Values estimated by a neural network for materials that may not exist (not first-principles results)

Calculations on a-Si0.72Mg0.24Ba0.04O1.72 with ML-r2SCAN (remark: a learned potential made the glass) yield an ε(0) of 5.61.

With ML-r2SCAN, we obtain for a-Hf0.86Al0.09Ta0.05O1.98 (remark: a learned potential made the glass) an ε(0) of 18.5.

With ML-r2SCAN, we obtain for a-Zr0.8Ta0.2O2.1 (remark: a learned potential made the glass) an ε(0) of 23.3.

With ML-r2SCAN, we obtain for a-Nb0.63La0.22Sc0.15O2.13 (remark: a learned potential made the glass) an ε(0) of 23.0.

With ML-r2SCAN, we obtain for a-In0.49Ge0.33Si0.18O1.755 (remark: a learned potential made the glass) an ε(0) of 10.8.

Calculations on a-AlSiOxNy (Al:Si = 84:16, O:N = 75:25) with ML-r2SCAN (remark: a learned potential made the glass) yield an ε(0) of 8.6.

With ML-r2SCAN, we obtain for amorphous Fe79Ti21 oxide (remark: a learned potential made the glass) an ε(0) of 18.9.

Calculations on amorphous Ge23As27Te33Se17 with ML-r2SCAN (remark: a learned potential made the glass) yield an ε(0) of 17.2.